compound; space group; system; method; diffusion barrier [eV]
hafnium germanate; I-4m2; diffusion of interstitial Hf, ion charge: 4, path: the easiest; ML-HSE06 on a learned potential's paths; 2.22